| Compound | Method | Remark | Work of separation [J/m²] |
|---|---|---|---|
| trigonal Mg3Nb6O11(0001)/rhombohedral CaPdF6(01-12) | ML-r2SCAN+rVV10 | this method failed a lab check | 3.68 |
| palmierite-type Sr3V2O8(0001)/trigonal BaMg2P2(10-11) | ML-r2SCAN+rVV10 | this method failed a lab check | 0.79 |
| trigonal SiTe2(0001)/tetragonal HgCdTe2(001) [zincblende (100)] | ML-r2SCAN+rVV10 | this method failed a lab check | 0.24 |
| Fd-3m MgRh2O4(100) on R3c Ag3AsSe3(11-20) | ML-r2SCAN+rVV10 | this method failed a lab check | 1.60 |
| tetragonal Cu2HgGeS4(110)/pyrochlore La2Zr2O7(110) | ML-r2SCAN+rVV10 | this method failed a lab check | 0.66 |
| marcasite-type CuSe2(001)/fcc Cu(110), lattice match 3 | ML-r2SCAN+rVV10 | this method failed a lab check | 2.01 |
| cubic HfO2(111)/monoclinic Ga2O3(100) | ML-r2SCAN+rVV10 | this method failed a lab check | 1.31 |
| hexagonal ZnO(0001)A/orthorhombic AlInN2(010) [wurtzite (10-10)] | ML-r2SCAN+rVV10 | this method failed a lab check | 2.36 |